Output of a DFT surrogate for materials that may not exist.

* Se74Ge26 glass: ML-r2SCAN+rVV10 (remark: a learned potential made the glass) average CN 2.5
* Se57Sb31Ge7Te5 glass: ML-r2SCAN+rVV10 (remark: a learned potential made the glass) average CN 2.5
* Zr52B48 glass: ML-r²SCAN (remark: a learned potential made the glass) average CN 10.8
* amorphous Sn76B16N8: ML-r²SCAN (remark: a learned potential made the glass) average CN 5.1
* Se76Ge10In8As6 glass: ML-r2SCAN+rVV10 (remark: a learned potential made the glass) average CN 2.5
* amorphous N42B30Hf28: ML-r²SCAN (remark: a learned potential made the glass) average CN 7.1
* Hf63In19Se18 glass: ML-r2SCAN+rVV10 (remark: a learned potential made the glass) average CN 10.4
* As35O33S32 glass: ML-r2SCAN+rVV10 (remark: a learned potential made the glass) average CN 3.0